Machine-learning estimates, not calculations

Crystal  Method  Remark  Interfacial work of separation [J/m2]
film of F-43m CdTe(111)B on I4122 CdAs2(100)  ML-predicted r²SCAN+rVV10  -  0.8
film of P63/mmc Mo2GaC(0001) on Cmcm YGe3(001)  ML-predicted r²SCAN+rVV10  -  3.7
P2/c ScTaO4(010) on R-3m SrZrN2(10-14)  ML-predicted r²SCAN+rVV10  -  1.2
film of P63/mcm Hf5Ge3(10-10) on Pm-3m TlBr(110)  ML-predicted r²SCAN+rVV10  this method failed a lab check: work of separation  1.5
I4/mmm HfH2(101) on I4/mcm Ta2B(211)  ML-predicted r²SCAN+rVV10  -  3.2
film of Cm ScAl3N4(010) [wurtzite (11-20)] on Fd-3m CoAl2O4(111)  ML-predicted r²SCAN+rVV10  -  2.6
film of Pm-3m Cu3Au(110) on Pm-3m ErMg(110)  ML-predicted r²SCAN+rVV10  -  3.3
film of I4/mmm Rb2HgO2(001) on Fm-3m BaSe(100)  ML-predicted r²SCAN+rVV10  -  0.2
Zn(0001) on GeO2(101) (rutile structure)  ML-predicted r²SCAN+rVV10  this method failed a lab check: a work of adhesion's change between two substrates  1
Pm-3m CoGa(110) on R-3m RbErS2(0001)  ML-predicted r²SCAN+rVV10  this method failed a lab check: work of separation  0.3
film of Fm-3m Ir(110) on Pmmn Cu3Sn(100)  ML-predicted r²SCAN+rVV10  -  3.9
film of Fm-3m Al(111) on Pnma Ni2Si(001)  ML-predicted r²SCAN+rVV10  -  3.3
film of I4/m Ti5Se4(110) on I23 Bi12SiO20(110)  ML-predicted r²SCAN+rVV10  this method failed a lab check: work of separation  1.4
Pt(111) on B-ended TaB2(0001) (aluminium diboride structure)  ML-predicted r²SCAN+rVV10  this method has passed no lab check, and failed one on pairs that react  3.7
film of Fm-3m Cu(111) on P-6m2 LiPd(10-11)  ML-predicted r²SCAN+rVV10  -  2.7
film of Pnma NiGe(001) on P63/mmc Ti2GaN(0001)  ML-predicted r²SCAN+rVV10  -  4
film of Fm-3m LaSe(100) on Pm-3m YPt3(100)  ML-predicted r²SCAN+rVV10  -  3.5
HfN(001) with a Mg(0001) overlayer  ML-predicted r²SCAN+rVV10  this method has passed no lab check, and failed one on pairs that react  1.4
I4/mmm SrGa4(103) on Fm-3m HoTe(100)  ML-predicted r²SCAN+rVV10  -  1.2
F-43m NbRuSb(110) on P63mc AlN(11-20)  ML-predicted r²SCAN+rVV10  -  2
film of Fm-3m Co2MnSi(111) on P6322 Ni3N(0001)  ML-predicted r²SCAN+rVV10  -  4.2
Fm-3m Rh(110) on Fm-3m TaC(100)  ML-predicted r²SCAN+rVV10  -  3.5
film of Pm-3m VIr3(110) on Pm-3n Nb3Sn(110)  ML-predicted r²SCAN+rVV10  -  5.9
film of P63/mmc Os(10-11) on Fd-3m LaNi2(110)  ML-predicted r²SCAN+rVV10  -  4.3